Estimated by a model fitted to DFT

We ran ML-predicted HSE06 on a complex of a vacancy on the O sublattice and Zn at a site normally held by Zr at nearest-neighbour separation in monoclinic ZrO2 and found that its pair binding energy for a Fermi level at the host's own trapped hole's level is 0.72 eV.
We ran ML-predicted HSE06 on a Li_i interstitial beside Be in place of one Si atom in 3C-SiC (F-43m) and found that its reaction energy gain for Be_Si(-1) + Li_i(+1) → Be_Si–Li_i(0) is 1.18 eV.
We ran ML-predicted HSE06 on the 1NN complex of substitutional B on the Hf site with one C atom in an interstitial position in o-HfO2 (Pca21) and found that its binding energy for all-neutral constituents is 4.78 eV.
When a nearest-neighbor pair of a H atom at an interstitial site and a Li atom occupying an Al site in α-Al2O3 is calculated with ML-predicted HSE06 (remark: shallow levels aren't counted), the +1/0 thermodynamic level (from VBM) is 0.92 eV.